The numbers that follow are not calculations or measurements: all are machine-learned estimates of what the specified method would give. Some random noise has been added.

Going by ML-HSE06, the binding energy (positive if they attract) (between neutral defects) for interstitial F next to interstitial Ni in zinc-blende SiGe (F-43m, an ordered alloy) should be 0.7 eV.
Our ML-r²SCAN estimate of the work of separation after relaxation for the Ni(001)/TiO$_2$(110) (rutile type) interface with H at 2/3 monolayer coverage (remark: not checked against measurements) is about 0.55 J/m2.
The ML-HSE06 binding energy (positive if they attract) (between neutral defects) for cobalt at a substitutional site next to hafnium at a substitutional site (CoGe–HfGe) in Ge is 1.72 eV.
For a substitutional indium impurity next to a nickel interstitial in silicon-I, the E_bind (positive if bound) for neutral pair from neutral constituents at the ML-HSE06 level of theory is about 1.1 eV.
In the ML-r²SCAN description of Sr on Ge(001) with the Ni_i defect at the interface (remark: an idealized interface), the segregation energy (energy change on moving the dopant from inside the semiconductor to its most stable interface site) is -1.3 eV.
